Estimated by a model fitted to DFT

BeO (P63mc), Bi interstitial in the +1 charge state, wurtzite by ML-estimated r2SCAN → hopping barrier for long-range diffusion 1.14 eV
alpha-Al2O3 (R-3c), substitutional N on the O site paired with the Na-on-Al substitution at nearest-neighbour distance by estimated HSE06 (remark: shallow levels aren't counted) → -2/-3 level, VBM-referenced 4.58 eV
rutile SnO2 (P42/mnm), nearest-neighbour configuration of one H atom in an interstitial position and N at a site normally held by O by ML-HSE06 (remark: shallow levels aren't counted) → ε(+6/+5) − E_V 0.29 eV
zircon, ZrSiO4, nearest-neighbor pair of an iron interstitial and a missing silicon atom by ML-predicted HSE06 (remark: shallow levels aren't counted) → E(+1/0) − E_VBM 2.19 eV
bixbyite Y2O3, substitutional W on the Y sublattice beside a Nb atom occupying an Y site by ML-predicted HSE06 → complex binding energy for total charge +3 -0.1 eV
ZB GaAs, F replacing an As atom paired with substitutional Ge on the Ga sublattice by ML-predicted HSE06 (remark: shallow levels aren't counted) → +3/+1 charge-state transition energy above the VBM 0.13 eV
zinc-blende GaP, Se on P's site next to interstitial Be by estimated HSE06 (remark: shallow levels aren't counted) → E(+3/+1) − E_VBM 0.6 eV
bixbyite In2O3, first-neighbour pair formed by Ca substituting for In and an interstitial O atom by estimated HSE06 (remark: shallow levels aren't counted) → energy of the 0/-1 transition above the valence band top 1.66 eV